crystal & symmetry & functional & remark & result \\
\hline
amorphous Si67Lu22Ta7P4 oxide & - & ML-r²SCAN+rVV10 & a learned potential made the glass & E-modulus 70 GPa \\
BaPbSe2 & P4/mmm & ML-HSE06 & - & estimated electronic band gap 1.25 eV \\
(107) SrNi$_4$Ga$_8$ surface & I4/mmm & ML-RPBE & - & E$_{ads}$(Cl) from RPBE -1.42 eV \\
La$_2$Lu$_2$ZrCu$_2$O$_{11}$ & P1 & ML-r2SCAN & - & hole effective mass m$_p$* 2.23 m_0 \\